# Values estimated by a neural network for materials that may not exist (not calculations)

Compound  Space group  System  Method  Remark  Result
trigonal Lu2AgNaO4  P-3m1, no. 164  (01-11) surface plane  ML-r²SCAN+rVV10  -  surface energy 1.1 J/m²
Ni3Al on GaN(0001)  -  -  ML-r²SCAN with HSE06 band edges  this method failed a lab check  electron barrier 1.5 eV
crystalline NiAu/a-HfO2  -  -  ML-DFT (r2SCAN)  a learned potential made the glass  unrelaxed work of separation 1.1 J/m²
tetragonal Pt2PdIr2Ga2Mg  P4/nmm, no. 129  -  ML-DFT (r2SCAN)  -  plasma frequency 5.1 eV